# A fitted model's guesses for possibly hypothetical materials (not first-principles results)

According to ML-r2SCAN with HSE06's shift, non-crystalline niobium-silicon-tellurium (40 at.% Nb, 25 at.% Si and 35 at.% Te) (remark: a learned potential made the glass; this method failed a lab check) has a predicted optical gap E_opt from Tauc extrapolation of 1.73 eV.

According to ML-r2SCAN with HSE06's shift, non-crystalline Ta27.9Ba1.2O70.9 (remark: a learned potential made the glass; this method failed a lab check) has a predicted optical gap E_opt from Tauc extrapolation of 4.66 eV.

According to ML-r2SCAN with HSE06's shift, non-crystalline B17.4Al14.3Si6.9O61.4 (remark: a learned potential made the glass; this method failed a lab check) has a predicted optical gap E_opt from Tauc extrapolation of 6.95 eV.

At the ML-r2SCAN with HSE06's shift level, non-crystalline Si24.5Ge5.1Y4.4O65.9 (remark: a learned potential made the glass; this method failed a lab check) shows a predicted optical gap E_opt from Tauc extrapolation of 6.13 eV.

According to ML-r2SCAN with HSE06's shift, amorphous N69In27Sr4 oxide (remark: a learned potential made the glass; this method failed a lab check) has a predicted optical gap E_opt from Tauc extrapolation of 4.33 eV.

According to ML-r2SCAN with HSE06's shift, non-crystalline germanium-antimony-tellurium-selenium (36 at.% Ge, 17 at.% Sb, 27 at.% Te and 20 at.% Se) (remark: a learned potential made the glass; this method failed a lab check) has a predicted optical gap E_opt from Tauc extrapolation of 0.52 eV.

At the ML-r2SCAN with HSE06's shift level, non-crystalline germanium-tellurium-selenium (21 at.% Ge, 76 at.% Te and 3 at.% Se) (remark: a learned potential made the glass; this method failed a lab check) shows a predicted optical gap E_opt from Tauc extrapolation of 0.63 eV.

At the ML-r2SCAN with HSE06's shift level, non-crystalline B15.4Al12.3Si9.2Sr1.5O61.5 (remark: a learned potential made the glass; this method failed a lab check) shows a predicted optical gap E_opt from Tauc extrapolation of 6.99 eV.

At the ML-r2SCAN with HSE06's shift level, non-crystalline silver-antimony-tellurium-sulfur (44 at.% Ag, 17 at.% Sb, 15 at.% Te and 24 at.% S) (remark: a learned potential made the glass; this method failed a lab check) shows a predicted optical gap E_opt from Tauc extrapolation of 0.99 eV.

According to ML-r2SCAN with HSE06's shift, non-crystalline Ta16.1Zr13.3Bi1.5O69.1 (remark: a learned potential made the glass; this method failed a lab check) has a predicted optical gap E_opt from Tauc extrapolation of 4.66 eV.

According to ML-r2SCAN with HSE06's shift, non-crystalline Al21La12.4Si9.4O33.7N23.4 (remark: a learned potential made the glass; this method failed a lab check) has a predicted optical gap E_opt from Tauc extrapolation of 4.28 eV.

According to ML-r2SCAN with HSE06's shift, non-crystalline B14.9Al10Ca8Si7.2O59.8 (remark: a learned potential made the glass; this method failed a lab check) has a predicted optical gap E_opt from Tauc extrapolation of 6.79 eV.

According to ML-r2SCAN with HSE06's shift, non-crystalline Mg17.1Al15.8Zr8.8O58.3 (remark: a learned potential made the glass; this method failed a lab check) has a predicted optical gap E_opt from Tauc extrapolation of 5.47 eV.

According to ML-r2SCAN with HSE06's shift, non-crystalline Ta19.5Bi8.5Ti3.5O68.5 (remark: a learned potential made the glass; this method failed a lab check) has a predicted optical gap E_opt from Tauc extrapolation of 4.19 eV.

According to ML-r2SCAN with HSE06's shift, non-crystalline Lu20.2B13.2Si5.4O61.1 (remark: a learned potential made the glass; this method failed a lab check) has a predicted optical gap E_opt from Tauc extrapolation of 6.08 eV.

According to ML-r2SCAN with HSE06's shift, non-crystalline Hf23.3Nb8.6O68.1 (remark: a learned potential made the glass; this method failed a lab check) has a predicted optical gap E_opt from Tauc extrapolation of 4.36 eV.

At the ML-r2SCAN with HSE06's shift level, amorphous Zr59Y41 oxide (remark: a learned potential made the glass; this method failed a lab check) shows a predicted optical gap E_opt from Tauc extrapolation of 5.20 eV.

At the ML-r2SCAN with HSE06's shift level, amorphous Sb26Ge42Hf32 (remark: a learned potential made the glass; this method failed a lab check) shows a predicted optical gap E_opt from Tauc extrapolation of 1.50 eV.

At the ML-r2SCAN with HSE06's shift level, non-crystalline Zr16Bi13.5Ta3.1Nb2.1O65.3 (remark: a learned potential made the glass; this method failed a lab check) shows a predicted optical gap E_opt from Tauc extrapolation of 3.81 eV.

At the ML-r2SCAN with HSE06's shift level, non-crystalline Hf19.3Si11.5La3O66.2 (remark: a learned potential made the glass; this method failed a lab check) shows a predicted optical gap E_opt from Tauc extrapolation of 5.85 eV.

At the ML-r2SCAN with HSE06's shift level, non-crystalline Al20.8Na13Si9.5O56.7 (remark: a learned potential made the glass; this method failed a lab check) shows a predicted optical gap E_opt from Tauc extrapolation of 5.50 eV.

At the ML-r2SCAN with HSE06's shift level, non-crystalline Si28.9Al11.3O29.9N29.9 (remark: a learned potential made the glass; this method failed a lab check) shows a predicted optical gap E_opt from Tauc extrapolation of 5.18 eV.

At the ML-r2SCAN with HSE06's shift level, non-crystalline Hf16Si14Al10O29.4N30.6 (remark: a learned potential made the glass; this method failed a lab check) shows a predicted optical gap E_opt from Tauc extrapolation of 3.89 eV.

At the ML-r2SCAN with HSE06's shift level, non-crystalline zinc-antimony-selenium (46 at.% Zn, 23 at.% Sb and 31 at.% Se) (remark: a learned potential made the glass; this method failed a lab check) shows a predicted optical gap E_opt from Tauc extrapolation of 1.12 eV.